Surrogate-model predictions for possibly hypothetical materials

Crystal, Space group, Case, Functional, Remark, Result
VCr3Ir4, P21/c, -, ML-r2SCAN meta-GGA, -, free-carrier plasma frequency 3.19 eV
Hf2N2O, Ibca, (012) surface plane, ML-r2SCAN meta-GGA, -, γ_surf 1.55 J/m²
K2Mg3P4Si, R-3, point defect C_{P}, ML-r2SCAN with HSE06 band edges, further charges may be stable, (0/-) CTL above the VBM 0.69 eV
Cd2SeTe(001)–PtIn2 interface, -, -, ML-r2SCAN meta-GGA, -, energy per unit interface area 0.72 J/m²
Ca2N2Zn, I4/mmm, point defect Zn_{N}, ML-HSE06 hybrid DFT, further charges may be stable, (0/-) CTL above the VBM 1.45 eV
Ag2SiTe3, Cc, point defect H_{i}, "an ML model of the study of a defect (r2SCAN, against HSE06's band edges)", further charges may be stable, ΔHf of the defect at EF = E_VBM + Eg/2 in its most favorable growth limit 1.22 eV
AuN4PdRe2, P-6m2, -, ML-DFT (PBEsol), -, electron-phonon resistivity at 300 K 14.2 micro-ohm cm
La2Y4Ge3O2, I4/mmm, -, ML-r2SCAN meta-GGA, -, estimated band gap Eg 0.00 eV
film of SrTl(110) [Pm-3m] on BN(0001) [P63/mmc], -, -, ML-r2SCAN+rVV10 with HSE06 band edges, this method failed a lab check, n-type barrier height 1.07 eV
a-As2O5/ML MoSe2 stack, -, -, ML-r2SCAN with hybrid band edges, a learned potential made the glass; this method failed a lab check, conduction band offset (As2O5 minus MoSe2) -0.06 eV
amorphous Te47Bi40Hf7Si6 oxide, -, -, ML-r2SCAN+rVV10, a learned potential made the glass, per-atom formation energy -1.51 eV atom⁻¹
Zr, P63/mmc, isolated Ag solute atom, ML-r2SCAN meta-GGA, -, ΔH_sol (elemental solute reference) 0.29 eV
ZnV2O6(001) [C2/m] on ZnAl2Se4(100) [I-4], -, -, ML-r2SCAN+rVV10, this method failed a lab check, interface separation energy 0.22 J/m²
Fe in Al at 850 K, -, -, ML-r2SCAN meta-GGA, -, grain boundary segregation free energy -0.34 eV
Hf2N5NaZr2, R-3m, -, ML-DFT (PBEsol), -, enthalpy of formation -1.66 eV atom⁻¹
amorphous Al74Ta19S7 oxide, -, -, ML-r2SCAN+rVV10, a learned potential made the glass, density 4.42 g/cc
Hf2Ni3Sr3, I4/mmm, -, ML-r2SCAN meta-GGA, -, free-carrier plasma frequency 2.64 eV
N13Sc24, Pm, "point defect V_{N}^{0}, under nitrogen-rich conditions", ML-r2SCAN meta-GGA, -, E_f 4.59 eV
Al4Ca7Ge6, Cmmm, -, ML-r2SCAN meta-GGA, -, estimated band gap Eg 0.00 eV
O-terminated diamond(110)–Sr interface, -, -, ML-r2SCAN meta-GGA, -, energy per unit interface area -1.63 J/m²
SrRa2F6, I4/mmm, -, ML-r2SCAN meta-GGA, -, modulus of rigidity 25.9 GPa
O6Tl3Y, R-3, -, ML-r2SCAN meta-GGA, -, B0 128 GPa
NaBr(110) [Fm-3m] on GdVO4(110) [I41/amd], -, -, ML-r2SCAN+rVV10, this method failed a lab check, interface separation energy 0.58 J/m²
"junction between β-Al0.25In0.25Ga1.5O3 and β-AlIn0.25Ga0.75O3, pseudomorphic on β-Al1.25In0.25Ga0.5O3(010)", -, -, an ML model of a dielectric-dependent hybrid+SOC, this method failed a lab check, CBO (β-AlIn0.25Ga0.75O3 − β-Al0.25In0.25Ga1.5O3) 0.65 eV